At the ML-r2SCAN+rVV10 level, rhombohedral La₁₆VGa₆PSe₈ (space group R3) shows a stiffness matrix element C11 of 99 GPa.

According to ML-r2SCAN, monoclinic NaBW₂O₈ (space group C2/c) has a stiffness matrix element C11 of 88 GPa.

According to ML-r2SCAN, tetragonal Nb₅VAl₄ (space group P4/mmm) has a stiffness matrix element C11 of 187 GPa.

According to ML-r2SCAN, tetragonal U₂Ta₁₀V₄CrPd₂ (space group P4/mmm) has a stiffness matrix element C11 of 276 GPa.

At the ML-r2SCAN level, orthorhombic Ba₈NiAu₃ (space group C222) shows a stiffness matrix element C11 of 26 GPa.

At the ML-r2SCAN level, orthorhombic Ti₄ZnN₂ (space group Cmcm) shows a stiffness matrix element C11 of 355 GPa.

At the ML-r2SCAN level, SrGa2Al4 (space group Aem2) shows a stiffness matrix element C11 of 103 GPa.

According to ML-r2SCAN, monoclinic Y₂Ru₂Ge (space group C2/c) has a stiffness matrix element C11 of 162 GPa.

According to ML-r2SCAN, trigonal SrTiTeO₆ (space group P312) has a stiffness matrix element C11 of 231 GPa.

According to ML-r2SCAN, trigonal Sc₃Ni₂Al (space group P3̄m1) has a stiffness matrix element C11 of 174 GPa.

At the ML-r2SCAN level, tetragonal BaCaSc₄O₈ (space group I4₁22) shows a stiffness matrix element C11 of 230 GPa.

According to ML-r2SCAN, cubic Ba₂Pt₆B (space group Fm3̄m) has a stiffness matrix element C11 of 175 GPa.

According to ML-r2SCAN, orthorhombic Y₂Mn₂Ga (space group Pmmm) has a stiffness matrix element C11 of 104 GPa.

At the ML-r2SCAN level, orthorhombic Co₃Cu₄Si₄ (space group Immm) shows a stiffness matrix element C11 of 292 GPa.

At the ML-r2SCAN level, trigonal LaCaPd₂Sb₂ (space group P3̄m1) shows a stiffness matrix element C11 of 152 GPa.

At the ML-r2SCAN+rVV10 level, cubic AuNa₅Te₈ (space group F4̄3m) shows a stiffness matrix element C11 of 34 GPa.